# ML estimates for known or invented materials

1. a-Ge29Sn4.3O66.7: ML-r2SCAN+rVV10 (remark: a learned potential made the glass) E_form -1.68 eV atom⁻¹
2. amorphous Mo89Ge11 oxide: ML-r2SCAN+rVV10 (remark: a learned potential made the glass) E_form -2.19 eV atom⁻¹
3. a-Si0.788N0.212:H (34 at.% H, ρ = 2.139 g/cm³): ML-r2SCAN+rVV10 (remark: a learned potential made the glass) E_form -0.11 eV atom⁻¹
4. amorphous silicon-phosphorus-selenium (16 at.% Si, 16 at.% P and 68 at.% Se): ML-r2SCAN+rVV10 (remark: a learned potential made the glass) E_form -0.18 eV atom⁻¹
5. a-Sn24.9Bi6.4W2.4O66.4: ML-r2SCAN+rVV10 (remark: a learned potential made the glass) E_form -1.75 eV atom⁻¹
6. amorphous Hf68Pb24Mg4C4 oxide: ML-r2SCAN+rVV10 (remark: a learned potential made the glass) E_form -3.19 eV atom⁻¹
7. iron-cobalt-tantalum-phosphorus metallic glass (46 at.% Fe, 8 at.% Co, 8 at.% Ta and 38 at.% P): ML-r²SCAN (remark: a learned potential made the glass) E_form -0.25 eV atom⁻¹
8. amorphous tungsten-arsenic-selenium (31 at.% W, 29 at.% As and 40 at.% Se): ML-r2SCAN+rVV10 (remark: a learned potential made the glass) E_form -0.25 eV atom⁻¹
9. amorphous tin-germanium-arsenic (36 at.% Sn, 41 at.% Ge and 23 at.% As): ML-r2SCAN+rVV10 (remark: a learned potential made the glass) E_form 0.10 eV atom⁻¹
10. a-Hf24Si9.8Al5.5O30.3N30.3: ML-r2SCAN+rVV10 (remark: a learned potential made the glass) E_form -2.44 eV atom⁻¹
11. a-Zr14.1Sr10.3Al7.6Si6.1O62: ML-r2SCAN+rVV10 (remark: a learned potential made the glass) E_form -3.40 eV atom⁻¹
12. a-Hf16.8Al16.5B3.3O63.4: ML-r2SCAN+rVV10 (remark: a learned potential made the glass) E_form -3.41 eV atom⁻¹
13. titanium-tungsten-aluminum metallic glass (60 at.% Ti, 23 at.% W and 17 at.% Al): ML-r²SCAN (remark: a learned potential made the glass) E_form 0.03 eV atom⁻¹
14. a-Ta23Sr9.8O67.2: ML-r2SCAN+rVV10 (remark: a learned potential made the glass) E_form -3.17 eV atom⁻¹
15. amorphous indium-silicon-tellurium-sulfur (29 at.% In, 13 at.% Si, 21 at.% Te and 37 at.% S): ML-r2SCAN+rVV10 (remark: a learned potential made the glass) E_form -0.46 eV atom⁻¹
16. amorphous Hf52Lu34Zr14 oxynitride with 36% N: ML-r2SCAN+rVV10 (remark: a learned potential made the glass) E_form -2.98 eV atom⁻¹